Rough figures, taken from calculations and perturbed at random

## baddeleyite-type HfO2, W_Hf substitutional defect in the first coordination shell of the C-on-O substitution
approximate HSE06 results
remark: C_O–W_Hf can rearrange into a lower defect
E(-2/-3) − E_VBM: 5.39 eV